Estimates, from a fitted model

# ML-estimated band gap [eV]; ML-estimated static dielectric constant; ML-estimated enthalpy of formation ΔH_f [eV/atom]; ML-estimated elastic modulus E [GPa]
ScBaCuSe$_{3}$ (space group Cmcm): 1.64, 17, -1.7, 77
potassium lead tribromide (KPbBr$_{3}$): 2.89, 18, -1.4, 19.6
K$_{2}$Pb$_{2.85}$Sr$_{0.15}$C$_{3}$O$_{9}$F$_{2}$ (space group P6$_{3}$/mmc): 4.36, 23, -1.8, 54
BaGa$_{1.98}$Fe$_{0.02}$As$_{4}$O$_{14}$: 3.91, 9, -1.9, 103
Rb$_{4}$LiIO$_{6}$: 3.28, 9, -1.5, 44.9
LiSeCI: 2.25, 7.7, -0.34, 17.6
AuI3S1.15Se0.85Sn2: 1.65, 18, -0.35, 23.0
SnTe0.01S0.99: 1.10, 31, -0.52, 49.3
Mg$_{0.4}$Be$_{0.6}$Se: 4.31, 7.9, -1.1, 81
Zn$_{4}$HgTe$_{4}$IrSe$_{3}$: 0.89, 14, -0.48, 59
RbSrBr$_{3}$: 6.26, 6.8, -2.3, 20.9
Co$_{1.77}$Fe$_{1.23}$O$_{4}$: 1.53, 14, -1.5, 181
Cu0.665Ga0.635Ge0.36S0.8Te1.2: 1.04, 13, -0.42, 61
Ca$_{2}$MnSe$_{4}$: 1.09, 14, -1.5, 48.9
GaMg$_{2}$N$_{4}$P: 4.54, 10, -1.1, 240
CsAl$_{0.35}$W$_{1.65}$O$_{6}$: 3.51, 17, -2.4, 93
MgCu$_{1.98}$Ag$_{0.02}$SnS$_{4}$: 1.63, 9, -0.74, 66
Cd$_{0.04}$Ba$_{0.96}$O: 4.13, 47, -2.8, 91
Rb$_{1.8}$K$_{0.2}$WO$_{4}$: 5.49, 6.4, -2.3, 26.4
Nb$_{4}$FePd$_{2}$Se$_{13}$: 0.50, 19, -0.70, 56
YbSe$_{0.9}$S$_{0.1}$: 1.35, 13, -2.2, 90
Mg$_{3}$GaN$_{3}$: 2.90, 11, -0.9, 168
Ba$_{3}$GaRhS$_{6}$: 1.71, 12, -1.7, 66
Na$_{2}$Sn$_{1.98}$Ge$_{0.02}$Hg$_{3}$S$_{8}$: 2.48, 13, -0.58, 29.5